Approximate values from a learned model for possibly hypothetical materials (not calculations)

Q: What does ML-r²SCAN give for ZnCu2Y in P4/mmm?
A: The elastic modulus (E) is 59 GPa.

Task: estimate the ML-r²SCAN result for Ni4Zr3As4 in Cmm2.
Answer: elastic modulus (E) 181 GPa

Task: estimate the ML-r2SCAN+U result for Rh7Cr12InO48 in P1.
Answer: elastic modulus (E) 71 GPa

Q: What does ML-r²SCAN give for HfPdPa2 in Cmcm?
A: The elastic modulus (E) is 115 GPa.

Q: What does ML-r²SCAN give for Nb2ScGdO8 in P4/mmm?
A: The elastic modulus (E) is 174 GPa.

Q: What does ML-r²SCAN give for RhCaSi3 in Pm-3n?
A: The elastic modulus (E) is 127 GPa.

Q: What does ML-r2SCAN+U give for CuN2O6 in P21/c?
A: The elastic modulus (E) is 32.1 GPa.

Task: estimate the ML-r²SCAN result for ordered YFe2Si0.875Sn0.125C in P3m1.
Answer: elastic modulus (E) 190 GPa

Q: What does ML-r²SCAN give for PbMg3AgAs3O12 in C2/c?
A: The elastic modulus (E) is 128 GPa.

Task: estimate the ML-r²SCAN result for ordered CuSi0.6Ge0.4Ir in Pmm2.
Answer: elastic modulus (E) 218 GPa

Q: What does ML-r²SCAN give for SrYO4B in P-62m?
A: The elastic modulus (E) is 125 GPa.

Q: What does ML-r²SCAN give for Co3GaMg5Y4 in P-4m2?
A: The elastic modulus (E) is 71 GPa.